| formula | method | remark | result |
|---|---|---|---|
| Hf2Pd on Ge(110) | ML-r²SCAN | - | interface energy 0.26 J/m² |
| Ga0.8Tm0.2O1.5 deposited on GaN | ML-r2SCAN with hybrid band edges | a learned potential made the glass; this method failed a lab check; 4f levels left out | electron barrier 0.61 eV |
| HfCr/HfO2 interface | ML-r²SCAN | a learned potential made the glass; this method failed a lab check | effective work function 3.54 eV |
| Zn(0001) on BaWO4(001) (scheelite structure) | ML-r2SCAN+rVV10 with HSE06 band edges | - | electron barrier 2.00 eV |